Every entry in this file is a machine-learned estimate of what the listed functional would return, not a calculated or measured result. Some random noise has been added.

With the surrogate DFT (r2SCAN) functional, the relaxed adhesion energy (work per area to split the interface, minimized over which surface keeps the impurity) for an interface holding B at a coverage of 0.60 ML between W(110) and Ga2O3(100) (β-gallia structure) (remark: not checked against measurements) works out to about 0.6 J/m2.
As for Al(111) on MoSi2(101) (molybdenum disilicide type) with C at an areal density of 4.9 nm^-2 between them (remark: not checked against measurements), the work of separation with surrogate DFT (r2SCAN) comes out at 2.4 J/m2.
In this work, the relaxed work of separation (cost per unit area of detaching the film, with the impurity on the more favourable face) for W(110) on ZnO(10-10) (wurtzite type) with 5.0e14 atoms/cm² of O where the two meet (remark: this method failed a lab check: a work of adhesion's change between two substrates) at the surrogate r2SCAN+rVV10 level is about 1.5 J/m2.
The surrogate DFT (r2SCAN) number for the relaxed separation work (lower of the values for leaving the impurity on the film or on the substrate) of Pt(001) bonded to SiO2(101) (α-cristobalite structure) with H at 4.1 atoms per nm² in between (remark: not checked against measurements) is about 0.1 J/m2.
The surrogate r2SCAN+rVV10 prediction for the relaxed work of adhesion of N-terminated Ta2N(-12-11) (ε-Fe2N type) covered first with B at 0.82 monolayer coverage and then with In(101) (remark: this method has passed no lab check, and failed one on pairs that react) is 1.65 J/m2.
[surrogate DFT (r2SCAN)] The relaxed separation energy per unit area for Nb(110) deposited over 1.2e15 atoms/cm² of O on Ta2C(0001) (anti-CdI2 type) (remark: not checked against measurements) is 2.10 J/m2.
At the surrogate DFT (r2SCAN) level, the work of separation after relaxation for ZrO2(110) (polar orthorhombic hafnia structure) coated with Pd(001), with N at a dose of 3.6e14 cm^-2 at the boundary (remark: not checked against measurements) is 0.8 J/m2.
For reference, the surrogate r2SCAN+rVV10 separation energy per unit area (after relaxation, impurity kept on the side that minimizes the energy) for the interface between Ir(001) and Nb2C(01-11) (anti-CdI2 type) containing F at an areal density of 7.9 nm^-2 (remark: this method has passed no lab check, and failed one on pairs that react) is about 0.95 J/m2.
Turning to the interface between V(110) and LiTaO3(10-10) (lithium niobate type) containing O at an areal density of 13.5 nm^-2 (remark: not checked against measurements), the surrogate DFT (r2SCAN) relaxed separation work amounts to 0.7 J/m2.
The surrogate r2SCAN+rVV10 separation energy per unit area (after relaxation, impurity kept on the side that minimizes the energy) for an overlayer of Cu(001) on Ta-terminated TaB2(0001) (aluminium diboride type) with 1.1e15 B atoms per square centimetre at the buried interface (remark: this method has passed no lab check, and failed one on pairs that react) is 4.80 J/m2.
The value we adopt for the surrogate r2SCAN+rVV10 film-substrate work of separation (including relaxation, with the impurity remaining on the surface where it is more stable) of the Au(111)/NbC(110) (rock salt type) junction incorporating 10.1 atoms/nm² of N (remark: this method has passed no lab check, and failed one on pairs that react) is 0.3 J/m2.
Method: surrogate r2SCAN+rVV10; property: relaxed separation work; structure: W(110) bonded to C-terminated W2C(110) (ζ-Fe2N type) with 10.7 atoms of Mg per square nanometre in between (remark: this method has passed no lab check, and failed one on pairs that react); value: about 2.84 J/m2.
